Estimates, from a fitted model

# ML-estimated band gap [eV]; ML-estimated bulk modulus [GPa]; ML-estimated heat conductivity [W/(m K)]
K2Co2S3O12, 3.99 41.0 2.49
Ga0.92In0.08N, 2.97 188 36.5
CaHo2Cu3S5, 2.26 72 1.28
Li0.8Zn1.02Ge0.98Al0.2N3, 3.05 139 8.6
TlNbS3, 0.87 34.1 0.93
InP0.87Sb0.13, 1.04 65 11.4
Tb0.97Gd0.03N, 1.44 173 7.0
CsScO2, 4.90 68 2.36
Rb4Sn3S14, 2.43 16.3 1.03
Ca2ZnTe3, 2.04 37.1 1.12
NdIn2.96Ga0.04Se6, 1.18 49.2 0.62
SiHgPO5, 4.52 75 2.52
RuSe1.88S0.12, 0.90 155 8.3
CsNb1.5Sb1.5Te2O12, 3.65 51 1.52
CuIn2PSe1.8Te0.2, 1.03 59 2.87
Cs2Sn(PO3)2, 4.23 24.6 1.32
As0.74P0.26, 0.23 33.7 6.2
Cu2Co0.86Cd0.14SnS4 (I-4), 1.37 71 2.78
Ba5(Bi7O13)2, 2.77 39.3 1.32
CoH4C3O5, 3.72 21.8 2.15
RuP3, 0.75 165 22.5
K2NbAuO4, 3.31 39.4 1.27
Rb0.17Cs0.83PbI3, 1.87 11.6 0.241
K3Bi0.05Sb0.95S4, 2.72 17.2 0.96